All values below are estimates from a machine-learned model of what the named method would give, not calculations or measurements. Some random noise has been added.

With exchange and correlation described by ML-estimated r2SCAN, the interfacial segregation energy for an extra O atom between lattice sites at the boundary between Si(001) and a film of Ti (hcp) (remark: an idealized interface) is about -0.5 eV.
For the minimum segregation energy (interface minus semiconductor interior, at the most favourable site) for Mg on a host lattice site at the interface of amorphous Dy0.6Hf0.4O1.7 on SiGe3(001) (remark: an idealized interface; a learned potential made the glass), the ML-estimated r2SCAN value is -4.3 eV.
The ML-estimated r2SCAN result for the minimum segregation energy (interface minus semiconductor interior, at the most favourable site) of an interface between YB2 (relaxed from COD 1510853) and Si(111) containing a single Al atom replacing Si (remark: an idealized interface) is -0.47 eV.
Using ML-estimated r2SCAN, we find that the segregation energy (dopant energy at the best interface site minus that inside the semiconductor) for the Zn_Si substitutional defect placed at the Nb (bcc)-on-SiGe(001) interface (remark: an idealized interface) is -1.6 eV.
In the case of the Se_Si substitutional defect at the junction of La and Si(001) (remark: an idealized interface), the segregation energy (negative when the best interface site is more stable than a site inside the semiconductor) from ML-estimated r2SCAN is -3.15 eV.
For the NbIr3 (relaxed from COD 1538111)/Ge(110) heterointerface hosting a substitutional Be atom (remark: an idealized interface), we find the ML-estimated r2SCAN segregation energy (final minus initial energy as the dopant leaves the semiconductor interior for the best interface site) to be about -1.7 eV.
As for interstitial S located at the Si(111)/NbGe2 boundary (remark: an idealized interface), the dopant segregation energy (positive if the dopant prefers the semiconductor interior to every interface site) with ML-estimated r2SCAN comes out at about -2.1 eV.
According to ML-estimated r2SCAN, the segregation energy per dopant atom for the RhGe (MnP type)/Ge(001) heterointerface hosting one Mo atom in an interstitial position (remark: an idealized interface) equals -2.8 eV.
